{"formula": "Cu1 Ga2 Zr3", "sg": "P4/mmm", "xc": "ML-DFT-r2SCAN", "predicted band gap [eV]": 0.0}